Estimated by a model fitted to DFT

| Crystal | Symmetry | System | Functional | Remark | Result |
|---|---|---|---|---|---|
| zinc-blende GaAs | - | Sb-on-Ga substitution with In substituting for Ga as its nearest neighbour | ML-HSE06 | - | binding energy in the neutral charge state -0.02 eV |
| InGaZnO4 | P2/m | Na on Zn's site next to Sc on In's site, an ordered alloy | ML-estimated HSE06 | - | binding energy of the pair in charge state +1 0.17 eV |
| monoclinic ZrO2 | - | interstitial Fe next to interstitial O | ML-HSE06 | shallow levels aren't counted | transition level above valence band (+2/+1) 1.72 eV |
| bixbyite In2O3 | - | nearest-neighbor pair of P substituting for O and substitutional Cd on the In sublattice | ML-estimated HSE06 | - | complex binding energy for total charge -1 0.51 eV |
| θ-Al2O3 | - | Ge_Al-W_Al pair | ML-predicted HSE06 | shallow levels aren't counted | ε(+4/+3) referenced to the valence band edge 1.2 eV |
| polar orthorhombic HfO2 | Pca21 | single Sc atom replacing Hf immediately neighbouring a single Si atom replacing O | ML-predicted HSE06 | shallow levels aren't counted | ε(+3/+1) referenced to the valence band edge 3.04 eV |
| wurtzite AlN | - | nearest-neighbor pair of Si substituting for Al and Se substituting for N | estimated HSE06 | - | binding energy when E_F lies at mid-gap -0.6 eV |
| rutile SnO2 | - | 1NN complex of the Fe-on-Sn substitution with one Si atom in place of a host Sn atom | surrogate HSE06 | - | binding energy of the complex formed via Fe_Sn(+1) + Si_Sn(+1) → Fe_Sn–Si_Sn(+2) 0.24 eV |
| bulk 2H-WSe2 | - | substitutional Sn on the W site adjacent to Ta on the W sublattice | estimated HSE06 | - | charge-conserving binding energy for Sn_W(-2) + Ta_W(-1) → Sn_W–Ta_W(-3) -0.91 eV |
| α-quartz SiO2 | P3221 | F_O-Na_i pair | ML-estimated HSE06 | - | neutral binding energy 4.2 eV |
| beta-Si3N4 | - | P_Si-Si_i pair | ML-estimated HSE06 | shallow levels aren't counted | position of the +1/-1 level above the VBM 2.93 eV |
| rhombohedral LaAlO3 | - | Ta_La-Co_i complex | surrogate HSE06 | shallow levels aren't counted | -2/-3 level, VBM-referenced 5.27 eV |
| bulk 2H-MoS2 | - | first-neighbour pair formed by a single Si atom replacing Mo and Te on the S sublattice | estimated HSE06 | shallow levels aren't counted | -1/-2 thermodynamic level below the CBM 0.57 eV |
| C | Fd-3m | V_C-N_i complex | surrogate HSE06 | shallow levels aren't counted | location of ε(0/-1) above the valence band edge 2.64 eV |
| β-Ga2O3 | C2/m | Ca_Ga-Co_i pair | ML-HSE06 | shallow levels aren't counted | +2/+1 ionization level above the VBM 0.33 eV |
| cubic CdTe | - | C substituting for Te paired with Mg on the Cd site | estimated HSE06 | - | binding energy (positive if they attract) (Fermi level at mid-gap) 0.15 eV |
| elemental silicon | - | substitutional indium dopant adjacent to vanadium at an interstitial site | ML-predicted HSE06 | - | E_bind (isolated defects minus complex) for neutral pair from neutral constituents 1.54 eV |
| α-quartz GeO2 | P3121 | S_O substitutional defect and the Ni_i defect on neighbouring sites | ML-HSE06 | - | binding energy evaluated at mid-gap 0.37 eV |
| 4H-SiC | - | I_Si-S_C complex | ML-predicted HSE06 | shallow levels aren't counted | transition level above valence band (+5/+3) 0.06 eV |
| B1 MgO | - | Ti substituting for Mg with S at a site normally held by O as its nearest neighbour | ML-estimated HSE06 | - | neutral complex dissociation energy 0.45 eV |
| zinc-blende GaP | - | complex of Si on the P sublattice and Be on the Ga sublattice at nearest-neighbour separation | surrogate HSE06 | - | stabilization energy of the pair in Be_Ga(-1) + Si_P(-1) + 3 h⁺ → Be_Ga–Si_P(+1) 0.21 eV |
| wurtzite GaN | P63mc | nearest-neighbor pair of zinc on the gallium site and substitutional lanthanum on the gallium sublattice | ML-HSE06 | - | pair binding energy for a Fermi level at mid-gap 0.1 eV |
| cubic BN | - | complex of magnesium replacing a boron atom and a vacancy on the boron site | surrogate HSE06 | shallow levels aren't counted | transition level above valence band (-3/-4) 4.5 eV |
| wurtzite ZnO | - | single As atom replacing Zn immediately neighbouring an extra Ni atom between lattice sites | estimated HSE06 | - | neutral binding energy 0.5 eV |
| In0.5Ga0.5As, with In and Ga in alternate (001) planes (the real alloy is mostly random) | - | Li substituting for Ga as a nearest neighbour of the P_In substitutional defect | ML-HSE06 | - | binding energy with pair and constituents neutral 2.12 eV |
| Y3Al5O12 | Ia-3d | S migration by the interstitial mechanism, garnet, charge -2 | ML-estimated r2SCAN | - | rate-limiting migration barrier 1.15 eV |
| cubic CaF2 | - | Ag_Ca-Si_Ca pair | ML-HSE06 | - | binding energy (positive if they attract) (between neutral defects) 4.49 eV |
| rutile TiO2 | - | P_O-Li_i pair | ML-predicted HSE06 | shallow levels aren't counted | transition level below conduction band (+6/0) 1.32 eV |
| rhombohedral YOF | - | interstitial P atoms in the +1 charge state | ML-predicted HSE06 | - | migration energy 1.18 eV |
| SiGe, ordered as zinc blende (the real alloy is random) | - | H_i-Li_i pair | ML-HSE06 | shallow levels aren't counted | thermodynamic +2/0 level above the valence band 0 eV |
| c-BAs | - | Ba_B substitutional defect directly beside the Mn_i defect | surrogate HSE06 | - | binding energy with pair and constituents neutral 1.29 eV |
| GaSb | - | mobile interstitial Zr with charge +1, zinc-blende | ML-predicted r2SCAN | - | migration barrier 1.69 eV |